Estimates, from a fitted model

For each compound: ML-estimated Debye temperature θ_D [kelvin]; ML-estimated bulk modulus [GPa]; ML-estimated formation enthalpy per atom [eV atom⁻¹]; ML-estimated total thermal conductivity [W/(m K)]; ML-estimated shear modulus [gigapascals]
CrSeCl: 250 22.6 -1.0 4.5 19.0
V0.3Nb0.7: 290 164 -0.02 24 37.8
Y2ZnSe4: 240 62 -1.8 2.1 24.1
CsInSi2Ru2O10: 370 74 -2.1 2.9 40.6
B2Fe2Y: 510 117 -0.43 27 85
Ca0.91La0.09Co0.913Sb2: 270 69 -0.61 7.8 37.1
KCS0.75O0.25N: 210 14.5 -0.61 1.2 7.1
Ge3NiP4: 440 92 -0.22 9 49.5
Ge3Mo4Pd: 380 211 -0.23 10 90
cubic Fe0.63Ir0.37 [#229]: 340 208 -0.11 36 85
Li0.88Nb3O0.85N3.15: 460 231 -1.5 19 125
Nb5GaN2: 440 238 -0.8 16 116
La3Al12Ir4: 350 115 -0.80 9 67
EuB2N: 450 105 -1.1 10 71
Li9Ca6P4NO19: 600 85 -2.9 2.3 49.8
MnMg3: 390 49.0 0.04 21 30.5
LaBa0.0372Mn0.8928Sb2: 230 58 -0.9 6.8 32.3
PN: 530 59 -0.02 48 59
Er2AlNi2: 270 91 -0.55 20 39.8
ZnGd6Te2: 190 51 -0.9 2.4 27.0
Ba2Cu2Sr(SeO)2: 250 59 -2.0 1.4 34.7
Mn0.89Ru0.11: 400 111 -0.09 9 71
KV3(TeO6)2: 330 49.1 -2.0 1.5 25.3
KFe2P2: 340 48.8 -0.56 7.0 34.7